Properties predicted by machine learning for possibly hypothetical materials.

ML-DFT (r2SCAN) predicts that a neutral Ge vacancy in TiFeGe (Pnma) (Ge-rich) has a formation energy of the unrelaxed defect of 3.63 eV. ML-DFT (r2SCAN) gives a neutral Na vacancy defect in monoclinic ZrNa2S3 (C2/m) (Na-rich regime) a formation energy of the unrelaxed defect of 4.07 eV. ML-DFT (r2SCAN) predicts that a neutral Te vacancy in Bi3TeSe2 (P-3m1) (Te-rich) has a formation energy of the unrelaxed defect of 1.99 eV. ML-DFT (r2SCAN) gives a neutral Al vacancy in BaAuAl (Pnma) (Al-rich) a formation energy of the unrelaxed defect of 1.40 eV. ML-DFT (r2SCAN) predicts that a neutral F vacancy in MgSiF6 (P-31c) (F-rich) has a formation energy of the unrelaxed defect of 7.0 eV. ML-r2SCAN+rVV10 predicts that a neutral O vacancy defect in triclinic C14H16N6NiO4S2 (P-1) (O-rich regime) has a formation energy of the unrelaxed defect of 4.85 eV. ML-r2SCAN+rVV10 predicts that a neutral O vacancy defect in orthorhombic Pt2Mo2SrO8 (Amm2) (O-rich regime) has a formation energy of the unrelaxed defect of 4.19 eV. ML-DFT (r2SCAN) predicts that a neutral Co vacancy defect in orthorhombic CuCo (Pmma) (Co-rich regime) has a formation energy of the unrelaxed defect of 1.38 eV. ML-DFT (r2SCAN) gives a neutral Ba vacancy in Ba3Si2Ge2 (Cm) (Ba-rich) a formation energy of the unrelaxed defect of 2.64 eV. ML-r2SCAN+rVV10 predicts that a neutral Ba vacancy defect in tetragonal Ba2Hg2CaSe5 (I-4m2) (Ba-rich regime) has a formation energy of the unrelaxed defect of 7.7 eV. ML-DFT (r2SCAN) predicts that a neutral Pd vacancy defect in monoclinic Pt3PdZr4 (Pm) (Pd-rich regime) has a formation energy of the unrelaxed defect of 2.75 eV. ML-DFT (r2SCAN) gives a neutral N vacancy defect in triclinic VNb2NO5 (P-1) (N-rich regime) a formation energy of the unrelaxed defect of 3.59 eV. ML-DFT (r2SCAN) predicts that a neutral Ag vacancy in YAgB4 (Pbam) (Ag-rich) has a formation energy of the unrelaxed defect of 0.86 eV. ML-DFT (r2SCAN) gives a neutral Ga vacancy defect in tetragonal gallium vanadate (GaVO4) (I41/amd) (Ga-rich regime) a formation energy of the unrelaxed defect of 11.6 eV. ML-DFT (r2SCAN) predicts that a neutral O vacancy in NaSn(HPO4)F (Pnma) (O-rich) has a formation energy of the unrelaxed defect of 5.04 eV. ML-DFT (r2SCAN) predicts that a neutral Si vacancy defect in hexagonal SiCoB (P63/mmc) (Si-rich regime) has a formation energy of the unrelaxed defect of 1.46 eV. ML-DFT (r2SCAN) predicts that a neutral B vacancy defect in hexagonal Sr3BO3As (P63/mmc) (B-rich regime) has a formation energy of the unrelaxed defect of 10.6 eV. ML-DFT (r2SCAN) predicts that a neutral Se vacancy defect in monoclinic trinickel tetraselenide (Ni3Se4) (C2/m) (Se-rich regime) has a formation energy of the unrelaxed defect of 1.73 eV. ML-DFT (r2SCAN) predicts that a neutral Pb vacancy defect in monoclinic V2PbBaO7 (P21/c) (Pb-rich regime) has a formation energy of the unrelaxed defect of 6.9 eV. ML-DFT (r2SCAN) predicts that a neutral Rh vacancy defect in tetragonal Zn4Rh5Ti (P4/mmm) (Rh-rich regime) has a formation energy of the unrelaxed defect of 1.69 eV. ML-DFT (r2SCAN) gives a neutral Mg vacancy defect in trigonal Mg2CrFe17B2Pd2 (P-3m1) (Mg-rich regime) a formation energy of the unrelaxed defect of 2.22 eV. ML-DFT (r2SCAN) gives a neutral Sr vacancy defect in cubic Co4TbSrGe4 (Fm-3m) (Sr-rich regime) a formation energy of the unrelaxed defect of 3.20 eV. ML-DFT (r2SCAN) predicts that a neutral P vacancy defect in hexagonal RhNb2P (P63/mmc) (P-rich regime) has a formation energy of the unrelaxed defect of 4.20 eV. ML-DFT (r2SCAN) predicts that a neutral Al vacancy defect in orthorhombic Al3Ni2La5 (Cmcm) (Al-rich regime) has a formation energy of the unrelaxed defect of 2.35 eV. ML-DFT (r2SCAN) predicts that a neutral Te vacancy defect in tetragonal Mn2La2Te3Se2 (I4/mmm) (Te-rich regime) has a formation energy of the unrelaxed defect of 3.11 eV. ML-DFT (r2SCAN) gives a neutral Rh vacancy defect in tetragonal Ga2PtRh (P4/mmm) (Rh-rich regime) a formation energy of the unrelaxed defect of 0.95 eV. ML-DFT (r2SCAN) gives a neutral Ba vacancy defect in tetragonal Ba3Zn6Ag6Te3Mo2 (P4/mmm) (Ba-rich regime) a formation energy of the unrelaxed defect of 3.59 eV. ML-DFT (r2SCAN) gives a neutral Pd vacancy defect in orthorhombic Mn3PdSc3 (Pnma) (Pd-rich regime) a formation energy of the unrelaxed defect of 2.70 eV. ML-DFT (r2SCAN) predicts that a neutral Cu vacancy defect in orthorhombic barium cuprate (BaCuO2) (Cmcm) (Cu-rich regime) has a formation energy of the unrelaxed defect of 2.86 eV. ML-DFT (r2SCAN) predicts that a neutral Nb vacancy defect in tetragonal InNb5P2 (I4/mcm) (Nb-rich regime) has a formation energy of the unrelaxed defect of 1.89 eV. ML-DFT (r2SCAN) gives a neutral Cd vacancy in Ag2CdSnS4 (P-42m) (Cd-rich) a formation energy of the unrelaxed defect of 3.52 eV. ML-DFT (r2SCAN) predicts that a neutral Pd vacancy defect in hexagonal PdTiGe (P-62m) (Pd-rich regime) has a formation energy of the unrelaxed defect of 2.01 eV.